monolayer SnSe2 on a Nb(110) electrode
functional: ML-r²SCAN+rVV10
unrelaxed work of separation: 6.89 J/m²

monolayer MoSi2N4 on a RuAl(110) electrode
functional: ML-r²SCAN+rVV10
unrelaxed work of separation: 0.42 J/m²

monolayer GaTe on VN(100)
functional: ML-r²SCAN+rVV10
unrelaxed work of separation: 0.40 J/m²

monolayer MoSi2N4 on a Rh(110) electrode
functional: ML-r²SCAN+rVV10
unrelaxed work of separation: 0.82 J/m²

monolayer ZrNCl on a Rh(111) electrode
functional: ML-r²SCAN+rVV10
unrelaxed work of separation: 0.45 J/m²

monolayer MoSe2 on an In(101) electrode
functional: ML-r²SCAN+rVV10
unrelaxed work of separation: 0.44 J/m²

monolayer GeS on a NiAl(110) electrode
functional: ML-r²SCAN+rVV10
unrelaxed work of separation: 1.31 J/m²

monolayer MoSSe (Se side down) on a HfSiS electrode
functional: ML-r²SCAN+rVV10
unrelaxed work of separation: 0.30 J/m²

monolayer WSi2N4 on a Nb(110) electrode
functional: ML-r²SCAN+rVV10
unrelaxed work of separation: 0.46 J/m²

monolayer PtSe2 on Sb(0001)
functional: ML-r²SCAN+rVV10
unrelaxed work of separation: 0.27 J/m²

monolayer PtSe2 on TiN(100)
functional: ML-r²SCAN+rVV10
unrelaxed work of separation: 1.02 J/m²

monolayer HfSe2 on a Cr(100) electrode
functional: ML-r²SCAN+rVV10
unrelaxed work of separation: 2.44 J/m²